Estimates, from a fitted model

# ML-estimated coefficient of thermal conductivity [W/(m K)]
CrS₃Si (space group R-3, no. 148), 2.8
Zn₂HgS₃, 1.5
CsBiTe2, 0.57
Te₄Nb₄Ge (space group Pbam, no. 55), 1.2
K0.92Cs0.08RbCl2 (space group Fm-3m), 2.0
Sr₆Zn₄SnAs₆P₂, 1.1
Dy₃Al₅O₁₂, 9
AgSc₁.₈Sn₀.₂Se₄, 1.1
Ce₂Cu₃PtO₈, 2.6
Na₃BSe₃, 1.2
Cr₃Si₂Te₆, 1.5
NbH₅, 16
Sr₆CdP₄F₂, 1.2
SrGeAs₃, 1.2
Cs2CaTeF8, 0.61
Nb₂S₃, 4.2
V₉AgAs₈, 3.7
LiLu₀.₃₁Fe₀.₆₉F₄, 2.6
Ba3Al5In6As9P4, 1.6
AgAlBr₄, 0.38
Na₃ScTi₂O₇, 1.9
BrCl₃ (space group Cmc2₁, no. 36), 1.1
K0.02Li0.98Br, 1.5
Na₁₅Ge₂B₃S₁₆, 1.1